Estimates, from a fitted model

At 300 K, K2WCl6 has an ML-estimated average volume per atom of 26.3 Å³/atom.
Ca3Cl7H8O4Rb has an ML-estimated atomic volume of 16.1 Å³/atom at room temperature.
Summary
GeSbPt
ML-estimated average atomic volume: 19.26 Å^3
The ML-estimated atomic volume of Te9H4Cl4O is 25.2 Å³.